Machine-learning estimates, not calculations

| Compound | Symmetry | System | Functional | Result |
|---|---|---|---|---|
| HfO2 | Pca21 | complex of niobium replacing a hafnium atom and substitutional strontium on the hafnium sublattice | ML-estimated HSE06 | association energy for Nb_Hf(+1) + Sr_Hf(+1) → Nb_Hf–Sr_Hf(+2) 0.18 eV |
| monoclinic ZrO2 | P21/c | Re_Zr-F_i pair | ML-predicted HSE06 | pair binding energy at total charge +1 0.6 eV |